ML-DFT (r2SCAN) gives CaIn2(P2O7)2 (C2/c) a static dielectric constant ε_0 of 8.
ML-DFT (r2SCAN) predicts that Na5UO4N (Cmc21) has a static dielectric constant ε_0 of 9.